Approximate values: calculated results with some random noise added.

The entry for S migration by the vacancy mechanism in BeO (P63mc, wurtzite, on O's site, paired with a vacancy of O, charge +2) records the approximate r²SCAN upper bound on the migration barrier (in all three dimensions) as 3.02 eV.
The migration barrier (in all three dimensions) that approximate r²SCAN assigns to migration of the Hf interstitial in zinc-blende ZnSe (F4̄3m, 2+ charge state) is 0.74 eV.
The entry for a (10-11) grain boundary in Ru with C in hole 1 and C in hole 2 records the approximate r2SCAN (VASP, on a learned potential's structure, cutoff ev: 450, mesh ang: 32, semicore: True) segregation energy per defect as -0.65 eV.
In the approximate r2SCAN+rVV10 with HSE06 band edges description of the tetragonal VNi₃(001)/c-BN(110) interface (remark: this method failed a lab check: a barrier's change between two metals on one substrate), the electron barrier is about 3.1 eV.
Method: approximate r2SCAN+rVV10 with HSE06 band edges; property: electron barrier from the lower sheet into the upper; structure: Mo0.25W0.75Se2 on HfSe2; value: 1.1 eV.
